# Properties predicted by machine learning for real and hypothetical materials

- Al$_2$(ThN$_2$)$_3$ [R$\bar{3}$c], N-on-Al antisite (N$_\text{Al}$): ML-HSE06 hybrid DFT (remark: further charges may be stable) trap level E$_t$ − E$_v$ (0/+) 1.26 eV
- Li24PbMg3Cl32 [I4/mmm]: ML-r2SCAN+U shear modulus 20.4 GPa
- AgZnGaPo$_3$ [Cm]: ML-HSE06 hybrid DFT predicted energy band gap 0.00 eV
- cubic boron phosphide (110) on orthorhombic perovskite sodium magnesium fluoride (001): ML-r2SCAN+rVV10 with HSE06 band edges valence band offset E$_v$(film) − E$_v$(substrate) 6.32 eV
- Rb$_3$Te$_2$NpSe$_6$ [C2/m]: ML-r2SCAN+rVV10 hole effective mass 4.7 m₀
- MoNi$_3$/aluminum antimonide (110) Schottky contact: ML-r2SCAN meta-GGA areal energy density of the interface 0.55 J m⁻²
- Sc2RhAu [Pmma]: ML-r2SCAN meta-GGA predicted energy band gap 0.00 eV
- MgFe(PO$_4$)F$_2$ [P2$_1$/c]: ML-HSE06 hybrid DFT predicted energy band gap 3.72 eV